Surrogate-model predictions

| formula | theory | work of separation [J/m2] |
|---|---|---|
| P-3m1 Ta2C(0001) on top of Pm-3m Fe4N(100) | estimated r2SCAN+rVV10 | 5.3 |
| Imma Zn2SnO4(100) [spinel (110)] on top of Fm-3m SrO(100) | estimated r2SCAN+rVV10 | 1.4 |